Properties predicted by machine learning for possibly hypothetical materials (not simulated directly):

[ML-r²SCAN] AlSiS3 (R-3): static k value = 9.3
[ML-r2SCAN with HSE06's shift] amorphous Ti51Hf39Si10 oxide (remark: a learned potential made the glass; this method failed a lab check): estimated Tauc gap = 4.22 eV
[ML-r2SCAN+rVV10] Si(111) (Fd-3m) covered by Ca₃PN(100) (Pm-3m), fit 3 (remark: this method failed a lab check): work per unit area to separate the interface into two free surfaces = 2.19 J/m2
[ML-r2SCAN+U] Fr₂CrF₅ (001) surface (P4/mmm, tetragonal), from the bulk band edges: IP = 4.22 eV